Estimated by a model fitted to DFT

{"formula": "CaCd2P2 (10-11) deposited on rhombohedral Al2O3 (11-23)", "xc": "estimated r²SCAN+rVV10", "work of separation [J/m²]": 1.3}
{"formula": "Pm-3m TmTl(111) on Pmmn Cu3Al(100)", "xc": "estimated r²SCAN+rVV10", "work of separation [J/m²]": 2.3}
{"formula": "Ta2C (01-11) deposited on TiSb2 (112)", "xc": "estimated r²SCAN+rVV10", "work of separation [J/m²]": 2.8}
{"formula": "NdGa2 (10-11) deposited on CuInSe2 (110)", "xc": "estimated r²SCAN+rVV10", "remark": "this method failed a lab check: work of separation", "work of separation [J/m²]": 1.5}
{"formula": "hexagonal YSi2 (10-11) deposited on Pt2Ge3 (100)", "xc": "estimated r²SCAN+rVV10", "work of separation [J/m²]": 2.3}
{"formula": "InI (010) deposited on Cu2ZnGeSe4 (101)", "xc": "estimated r²SCAN+rVV10", "work of separation [J/m²]": 0.6}
{"formula": "R-3 Mo3Te4(10-11) on Pm-3m HoRh(110)", "xc": "estimated r²SCAN+rVV10", "work of separation [J/m²]": 1.9}
{"formula": "tetragonal MoO2 (100) deposited on CoSi2 (111)", "xc": "estimated r²SCAN+rVV10", "work of separation [J/m²]": 1.6}
{"formula": "Cu2GeTe3 (010) deposited on YZn (111)", "xc": "estimated r²SCAN+rVV10", "work of separation [J/m²]": 2.4}
{"formula": "C2/m Al2O3(100) on I-42d ZnGeP2(101)", "xc": "estimated r²SCAN+rVV10", "work of separation [J/m²]": 0.3}
{"formula": "MgCu2 (110) deposited on RbDyO2 (10-14)", "xc": "estimated r²SCAN+rVV10", "remark": "this method failed a lab check: work of separation", "work of separation [J/m²]": 1.3}
{"formula": "Pm-3m PrMg(110) on P63/mmc Ti2InN(10-10)", "xc": "estimated r²SCAN+rVV10", "work of separation [J/m²]": 1.7}